Machine-learning estimates for materials that may not exist.

[ML-r2SCAN meta-GGA] (0001) MnOs₃ surface (P6₃/mmc, No. 194): work function φ = 5.04 eV
[ML-r2SCAN+rVV10] Sr3As2 (I-42d): hole effective mass = 0.81 m_0
[ML-r2SCAN meta-GGA] Zr (P6₃/mmc, No. 194), Cu at infinite dilution: enthalpy of dissolution of the solute from its elemental form = 0.58 eV
[ML-HSE06 with spin–orbit coupling] InGaSb (In content 93.75%)/In₀.₄₃₇₅Ga₀.₅₆₂₅As₀.₃₇₅Sb₀.₆₂₅ grown on GaSb(001) (remark: this method failed a lab check): band offset CBM(In₀.₄₃₇₅Ga₀.₅₆₂₅As₀.₃₇₅Sb₀.₆₂₅) − CBM(In₀.₉₃₇₅Ga₀.₀₆₂₅Sb) = -0.28 eV
[ML-r2SCAN meta-GGA] N impurity in Al at T = 800 K: Gibbs free energy of grain boundary segregation = -0.32 eV
[ML-r2SCAN, quasi-harmonic to first order] Ti5C4As (P63/mmc): α_V/3 at room temperature (r2SCAN) = 7.5 ppm/K
[ML-r2SCAN meta-GGA] amorphous Ge31Hf12Ga19Te38 (remark: a learned potential made the glass): total dielectric constant (electronic + ionic) = 21.3
[ML-HSE06 with spin–orbit coupling] AlGaAs (Al content 68.75%)/InAlAs (In content 68.75%) grown on GaAs(001) (remark: this method failed a lab check): band offset VBM(Al₀.₆₈₇₅Ga₀.₃₁₂₅As) − VBM(In₀.₆₈₇₅Al₀.₃₁₂₅As) = -0.45 eV
[ML-r2SCAN meta-GGA] CuGe₃Sc (Cmmm, No. 65): plasma frequency = 3.94 eV
[ML-r2SCAN+rVV10] GeO₈S₂ (C2/c, No. 15), neutral vacancy on the Ge sublattice (V_Ge), Ge-rich conditions: E_f = 8.92 eV
[ML-DD-RSH-CAM] tetragonal As₂O₅, Ni atom occupying an As lattice site (Ni_As) (remark: further charges may be stable): donor level (0/+) above E_v = 1.41 eV
[ML-r2SCAN meta-GGA] NH4BSiO4 (Pna21): G = 42.9 GPa
[ML-r2SCAN meta-GGA] CeHg₃Pm₂Zn₅ (P4/mmm, No. 123): bulk elastic modulus = 68 GPa
[ML-r2SCAN meta-GGA] amorphous La-Al-Si-O (cation ratio La:Al:Si = 57:33:10) (remark: a learned potential made the glass): energy of formation per atom = -3.44 eV/atom
[ML-r2SCAN with HSE06's shift] amorphous Al81Pb19 oxide (remark: a learned potential made the glass; this method failed a lab check): predicted optical band gap (Tauc) = 4.14 eV
[ML-HSE06 hybrid DFT] Ac₂MgSe₄ (P6₁22, No. 178): predicted band gap = 2.50 eV
[ML-r2SCAN+rVV10] Ba3PN (Pm-3m), (211) surface: ionization potential (IP) = 1.92 eV
[ML-HSE06 hybrid DFT] Si0.7Al0.22Sr0.08O1.362N0.299 glass (remark: a learned potential made the glass): predicted bandgap with tail states = 4.80 eV
[ML-HSE06 hybrid DFT] amorphous Te-Si-Sb (13 at.% Si and 9 at.% Sb, balance Te) (remark: a learned potential made the glass): predicted band gap E_g excluding band-tail states = 1.33 eV
[ML-HSE06 hybrid DFT] Al₂GaSb₃ (P4₂/mmc, No. 131), Sb self-interstitial (Sbᵢ) (remark: further charges may be stable): donor level (0/+) above E_v = 0.50 eV
[ML-r2SCAN with HSE06's shift] amorphous Hf₃₂.₃Ba₅.₆Al₂O₃₃.₆N₂₆.₄ (remark: a learned potential made the glass; this method failed a lab check): predicted optical band gap (Tauc) = 3.35 eV
[ML-HSE06 hybrid DFT] Li₄NbO₁₂Ta₃ (R3, No. 146), Zn atom occupying a Li lattice site (Zn_Li) (remark: further charges may be stable): donor level (0/+) above E_v = 4.49 eV
[ML-r2SCAN meta-GGA] amorphous W72B19Al9 oxide (remark: a learned potential made the glass): total dielectric constant (electronic + ionic) = 8.7
[ML-r2SCAN with HSE06 band edges] Ba3Nb2P6S9O6 (P21/m), O vacancy (remark: further charges may be stable): donor level (0/+) above E_v = 0.37 eV